Estimated by a model fitted to DFT

film of Rh2P(100) [Fm-3m] on Y3Ge5(011) [Fdd2] by ML-r²SCAN+rVV10 -> work of separation 4.3 J/m2
film of NbPd3(112) [I4/mmm] on YScO3(110) [Pnma] by ML-r²SCAN+rVV10 (remark: this method failed a lab check: work of separation) -> work of separation 1.9 J/m2
film of V3Si(110) [Pm-3n] on GdScO3(100) [Pnma] by ML-r²SCAN+rVV10 (remark: this method failed a lab check: work of separation) -> work of separation 2.6 J/m2
film of RuO2(100) [P42/mnm] on Nb5B6(010) [Cmmm] by ML-r²SCAN+rVV10 -> work of separation 5 J/m2
Cu(001)/Ta-ended TaN(0001) (ε-TaN structure) interface by ML-r²SCAN+rVV10 (remark: this method has passed no lab check, and failed one on pairs that react) -> work of separation 4.7 J/m2
Cmcm YGe(111) on I-43d Cu15Si4(110) by ML-r²SCAN+rVV10 -> work of separation 2.6 J/m2
film of ZrIr3(100) [Pm-3m] on NiSb(10-11) [P63/mmc] by ML-r²SCAN+rVV10 -> work of separation 4 J/m2
P63/mcm Hf5Si3(10-10) on R3m MoS2(0001) by ML-r²SCAN+rVV10 (remark: this method failed a lab check: work of separation) -> work of separation 2 J/m2
P-3m1 Sm2O2S(0001) on P213 RuSi(100) by ML-r²SCAN+rVV10 -> work of separation 1.7 J/m2
film of LaB6(111) [Pm-3m] on Co(111) [Fm-3m] by ML-r²SCAN+rVV10 -> work of separation 2.9 J/m2
film of NdCd(110) [Pm-3m] on BaZnOS(110) [Cmcm] by ML-r²SCAN+rVV10 (remark: this method failed a lab check: work of separation) -> work of separation 2.1 J/m2
film of Bi2Al4O9(001) [Pbam] on PdS2(001) [Pbca] by ML-r²SCAN+rVV10 -> work of separation 0.3 J/m2
film of Ta(110) [Im-3m] on CoSi2(110) [Fm-3m] by ML-r²SCAN+rVV10 -> work of separation 4.7 J/m2
film of PdGe(101) [Pnma] on Cr3C(010) [Pnma] by ML-r²SCAN+rVV10 -> work of separation 4.2 J/m2
film of CaWO4(101) [I41/a] on Sr2B2O5(100) [P21/c] by ML-r²SCAN+rVV10 -> work of separation 1.4 J/m2
film of Nb3Ge(111) [Pm-3n] on TiSe2(0001) [P-3m1] by ML-r²SCAN+rVV10 -> work of separation 2.2 J/m2
film of TiSe2(0001) [P-3m1] on Li3PO4(100) [Pnma] by ML-r²SCAN+rVV10 (remark: this method failed a lab check: work of separation) -> work of separation 0.3 J/m2
Fm-3m NdSb(100) on P-3m1 Ta2C(0001) by ML-r²SCAN+rVV10 -> work of separation 2.5 J/m2
film of Cu3TaTe4(100) [P-43m] on AuBr(001) [P42/ncm] by ML-r²SCAN+rVV10 -> work of separation 0.5 J/m2
film of NbP(103) [I41md] on ZrRu(110) [Pm-3m] by ML-r²SCAN+rVV10 -> work of separation 3.8 J/m2
Pd(111)/MoSi2(101) (molybdenum disilicide structure) interface by ML-r²SCAN+rVV10 (remark: this method has passed no lab check, and failed one on pairs that react) -> work of separation 4.4 J/m2
film of LaNi2(111) [Fd-3m] on CaCO3(0001) [R-3c] by ML-r²SCAN+rVV10 (remark: this method failed a lab check: work of separation) -> work of separation 1.1 J/m2
film of AuZn(111) [Pm-3m] on Mg(0001) [P63/mmc] by ML-r²SCAN+rVV10 -> work of separation 2.3 J/m2
film of V2AlC(0001) [P63/mmc] on Pt(110) [Fm-3m] by ML-r²SCAN+rVV10 -> work of separation 5.8 J/m2
film of Co(111) [Fm-3m] on LiGa(110) [Fd-3m] by ML-r²SCAN+rVV10 -> work of separation 2.9 J/m2
P4132 Mo3Al2C(100) on Pn-3m Ag2O(100) by ML-r²SCAN+rVV10 (remark: this method failed a lab check: work of separation) -> work of separation 4.2 J/m2
I41/amd Mo2N(100) on P4/nmm LaOCl(001) by ML-r²SCAN+rVV10 (remark: this method failed a lab check: work of separation) -> work of separation 0.7 J/m2
Pm-3m HoTl(100) on P-4m2 AlInP2(112) [zincblende (110)] by ML-r²SCAN+rVV10 (remark: this method failed a lab check: work of separation) -> work of separation 2.2 J/m2
Fm-3m Co(111) on P3121 BaZnO2(10-10) by ML-r²SCAN+rVV10 (remark: this method failed a lab check: work of separation) -> work of separation 1.6 J/m2
film of La10Si8O3(10-10) [P6/mmm] on Pd(111) [Fm-3m] by ML-r²SCAN+rVV10 -> work of separation 3.8 J/m2
film of LaMg3(100) [Fm-3m] on MgIn2S4(100) [Fd-3m] by ML-r²SCAN+rVV10 (remark: this method failed a lab check: work of separation) -> work of separation 2.5 J/m2
film of TiSe2(0001) [P-3m1] on TbHg(111) [Pm-3m] by ML-r²SCAN+rVV10 -> work of separation 1.9 J/m2